Estimated by a model fitted to DFT

surrogate r²SCAN+rVV10 gives a Mg₃NF₃(100) [Pm3̄m]/ZnTe(100) [F4̄3m] junction a work of separation (WoS) of 0.88 J m⁻².